# ML estimates (not first-principles results)

At the ML-TASK level, trigonal K2 O12 Te1 W3 in P31c, trigonal shows an estimated E$_{gap}$ of 3.60 eV.
According to ML-r2SCAN meta-GGA, tetragonal B5 C6 Ru3 Ta6 Y6 in P4/nmm, tetragonal has a bulk modulus K of 188 GPa.
At the ML-r²SCAN+rVV10 level, the B-terminated AlB$_2$(10$\bar{1}$4) (aluminium diboride structure)/Cu(001) interface (remark: this method failed a lab check) shows a W$_{sep}$ of 2.95 J/m^2.
At the ML model of a learned potential level, amorphous Si52Ti48 oxynitride with 12% N shows a mass density ρ$_m$ of 3.08 g/cm³.
According to ML-r2SCAN meta-GGA, the trigonal Cu2 Li1 Se2(0001) surface in P$\bar{3}$m1, trigonal has a work function φ of 5.58 eV.
At the ML-HSE06 hybrid DFT level, Ti2MnCo5Si3 in P63/mmc shows an estimated E$_{gap}$ of 0.00 eV.
At the ML-r2SCAN meta-GGA level, the tetragonal As2 Lu1 Sc1(105) surface in I4$_1$/amd, tetragonal shows a work function φ of 4.16 eV.
At the ML-r2SCAN meta-GGA level, trigonal Ag3 Al1 O6 in P$\bar{3}$m1, trigonal shows an enthalpy of formation of -0.73 eV atom⁻¹.
At the ML-r²SCAN+U level, neutral V$_{O}$ in orthorhombic erbium pentaphosphate (oxygen chemical potential at its upper limit) shows a formation energy E$_f$ of 3.79 eV.
According to ML-r²SCAN+U, monoclinic Gd2 Hf3 Na9 Ni2 O20 W3 in C2/m, monoclinic (remark: without LO-TO splitting) has a highest-frequency Γ mode without LO–TO splitting of 724 cm^-1.
At the ML-r2SCAN meta-GGA level, orthorhombic Ag5 Al7 Ca1 in Imm2, orthorhombic shows a bulk modulus K of 92 GPa.
At the ML-r²SCAN with HSE06 band edges level, O vacancy in Bi2P4O13 in C2/c (remark: further charges may be stable) shows a (-1/0) CTL above the VBM of 5.05 eV.
According to ML-r2SCAN meta-GGA, rhombohedral Co4 Ir4 Ru1 Ti6 V10 in R3c, rhombohedral has a plasma frequency ω$_p$ of 2.22 eV.
At the ML-r²SCAN+rVV10 level, BiAuS3 in P1 shows an enthalpy of formation of -0.18 eV atom⁻¹.
According to ML-r²SCAN with HSE06 band edges, Ga$_{i}$ in orthorhombic MgGa$_2$O$_4$ (magnesium gallate) in Pna2$_1$, orthorhombic (remark: further charges may be stable) has a (0/+1) CTL above the VBM of 4.66 eV.
According to ML-r2SCAN meta-GGA, the largely disordered MgV/HfSiO$_4$ interface (remark: a learned potential made the glass) has an unrelaxed interfacial separation energy per unit area of 2.00 J/m^2.